C4H14F6N8S2Sn (space group P-1, triclinic) | ML-r2SCAN+rVV10 | effective mass of a hole (m*_h): 9.0 m₀
Ga2BaGe2O8 (space group P-1, triclinic) | ML-r2SCAN meta-GGA | effective mass of a hole (m*_h): 12.7 m₀
SnTl2Te5 (space group I4/mcm, tetragonal) | ML-r2SCAN+rVV10 | effective mass of a hole (m*_h): 0.41 m₀
Hf2UNa3N6 (space group C2/m, monoclinic) | ML-r2SCAN meta-GGA | effective mass of a hole (m*_h): 1.45 m₀
TcLi2Br6 (space group R-3, rhombohedral) | ML-r2SCAN+rVV10 | effective mass of a hole (m*_h): 2.63 m₀
Rb2Se2O7 (space group C2/c, monoclinic) | ML-r2SCAN meta-GGA | effective mass of a hole (m*_h): 26.0 m₀
Nd2MgIrS6 (space group P21/c) | ML-r2SCAN meta-GGA | effective mass of a hole (m*_h): 2.58 m₀
GaAcO3 (space group Pnma, orthorhombic) | ML-r2SCAN meta-GGA | effective mass of a hole (m*_h): 2.11 m₀
ScNp7O19 (space group P-6c2) | ML-r2SCAN meta-GGA | effective mass of a hole (m*_h): 11.6 m₀
TiRhZnAl (space group F-43m) | ML-r2SCAN meta-GGA | effective mass of a hole (m*_h): 0.86 m₀
InCuBaP2 (space group C2/m, monoclinic) | ML-r2SCAN meta-GGA | effective mass of a hole (m*_h): 0.54 m₀
CuP3S9 (space group Fd-3m, cubic) | ML-r2SCAN meta-GGA | effective mass of a hole (m*_h): 2.76 m₀
YAuF6 (space group P4/mnc) | ML-r2SCAN meta-GGA | effective mass of a hole (m*_h): 4.5 m₀
sodium tetrahydroxozincate(II) (space group P21/c, monoclinic) | ML-r2SCAN meta-GGA | effective mass of a hole (m*_h): 10.5 m₀
Ti7ZrO16 (space group I4122, tetragonal) | ML-r2SCAN+U | effective mass of a hole (m*_h): 3.15 m₀
CsRb5F6 (space group C2/m, monoclinic) | ML-r2SCAN+rVV10 | effective mass of a hole (m*_h): 5.2 m₀